W51Cu20B29 metallic glass (at.%) by ML-DFT-r2SCAN (remark: a learned potential made the glass) => energy of formation 0.2 eV per atom
InCu12Pt2Au6 [P4/mbm, tetragonal] by ML-DFT (LDA) => predicted band-gap energy 0.0 eV
Au3Re on amorphous HfO2 by ML-DFT-r2SCAN (remark: a learned potential made the glass; this method failed a lab check) => metal gate effective work function 4.7 eV
amorphous Si74C19H7 at 2.420 g/cm³ by ML-r²SCAN+rVV10 (remark: a learned potential made the glass) => modulus of elasticity 140 GPa
P63/mmc MoSe2(0001) on Fm-3m BaO(100) by ML-r²SCAN+rVV10 with HSE06 band edges => valence-band edge of the film above that of the substrate -0.3 eV
InCu9Ag8Te7F15 [Cmmm, orthorhombic], neutral Ag vacancy, Ag-rich conditions by ML-DFT-r2SCAN => E_form 0.4 eV
Ba2LuUO6 [Fm-3m] by ML-r²SCAN+U (remark: without LO-TO splitting) => highest phonon wavenumber at q = 0 (without LO–TO splitting) 743 cm^-1
monolayer HfS2 on Cd(0001) by ML-r²SCAN+rVV10 => unrelaxed work of separation W_sep 0.5 J m-2
LaCuTe2 [P2_1/c, monoclinic], evaluated at temperature T = 300 K by ML-r²SCAN+rVV10 => monoisotopic lattice thermal conductivity 1.2 W/(m K)
NdZn(100) [Pm-3m] on a Si(100) [Fd-3m] substrate by ML-r²SCAN+rVV10 (remark: this method failed a lab check) => work of separation per unit area 2.8 J m-2
amorphous SiO2/HfO2 with a mixed-oxide dipole layer (75% Be, 25% Rb) by ML-DFT-r2SCAN (remark: a learned potential made the glass; this method failed a lab check; the HfO2 is largely crystalline) => Vt shift -0.56 V
Mg7Hg7CdMoGa8S8 [Pm, monoclinic] by ML-r²SCAN+rVV10 => E_form -0.6 eV per atom
Hf3ZnN [Pm-3m, cubic], (1 0 0) facet by ML-RPBE => E_ads(S) from RPBE -3.4 eV
bilayer Bi2TeS2 by ML-r²SCAN+rVV10 (remark: this method failed a lab check) => separation energy per unit area 0.28 J m-2
DyCrS3 [Pnma], neutral S vacancy, S-rich by ML-DFT-r2SCAN => E_form 2.8 eV
a-Al39Si42C19 (at.%, ρ = 2.218 g/cm³) by ML-r²SCAN+rVV10 (remark: a learned potential made the glass) => energy of formation 0.2 eV per atom
a-(Al2O3)0.399(SrO)0.294(HfO2)0.154(SiO2)0.154 by ML-DFT-r2SCAN (remark: a learned potential made the glass) => dielectric constant κ (static) 10
Al0.0625Ga0.9375As0.4375Sb0.5625/In0.9375Ga0.0625P on GaAs0.75Sb0.25(001) by ML-HSE06+SOC (remark: this method failed a lab check) => conduction-band edge of the second layer above that of the first layer -0.3 eV
amorphous La0.6Ga0.4O0.91N0.39 on InP by ML-r²SCAN with hybrid band edges (remark: a learned potential made the glass; this method failed a lab check) => conduction-edge offset (barrier for electrons) 1.7 eV
Rb7Cu2CO2F13 [P21/c] by ML-DFT-HSE06 => predicted band-gap energy 3.5 eV
Cs5NaSc4Zn3F24 [Ccc2, orthorhombic] by ML-DFT-HSE06 => predicted band-gap energy 7.7 eV
I4/mmm La2BiO2(101) on I41/a BaMoO4(001) by ML-r²SCAN+rVV10 (remark: this method failed a lab check) => work of separation per unit area 0.8 J m-2
amorphous Si78Bi22 oxide by ML-DFT-r2SCAN (remark: a learned potential made the glass) => dielectric constant κ (static) 6.4
Ga2ScN3 [C2/m] by ML-B3LYP => high-frequency dielectric constant ε∞ 6.5
LaYO3(100) [Pnma] on an AcBr3(10-10) [P6_3/m] substrate by ML-r²SCAN+rVV10 with HSE06 band edges => valence-band edge of the film above that of the substrate 0.1 eV
interface of SrSn0.75Ti0.25O3 with Ba0.5Ca0.5HfO3 on a (001) SrSn0.75Ti0.25O3 substrate by an ML model of a dielectric-dependent hybrid+SOC (remark: this method failed a lab check) => conduction-band edge of the second layer above that of the first layer 0.8 eV
Hf5FeRu4 [P4/mmm], Hf and Ru on each other's sites, charge: 0 by ML-DFT-r2SCAN => antisite pair formation energy (nearby sites) 3.4 eV
a-(ZnO)0.449(SnO2)0.427(Ga2O3)0.124 by ML-DFT-r2SCAN (remark: a learned potential made the glass) => dielectric constant κ (static) 14
Fm-3m InTe(110) on Pnma SrRuO3(100) by ML-r²SCAN+rVV10 (remark: this method failed a lab check) => work of separation per unit area 1.1 J m-2
Zn3ZrS5 [Pmma, orthorhombic] by ML-r²SCAN and HSE06 => high-frequency dielectric constant ε∞ 6.2
CdSiTe3 [C222_1, orthorhombic] by ML-DFT-r2SCAN => static relative permittivity 11
CsSrNp2O7 [P4/mmm] by ML-HSE06, on the structure from r²SCAN => high-frequency dielectric constant (HSE06) 4.2